A fitted model's guesses for possibly hypothetical materials.

When La2MgTiO6 (P21/c) is calculated with ML-HSE06, the clamped-ion dielectric permittivity ε(∞) is 4.48.
We ran ML-HSE06 on LaMgMnSnO6 (Pc) and found that its clamped-ion dielectric permittivity ε(∞) is 4.33.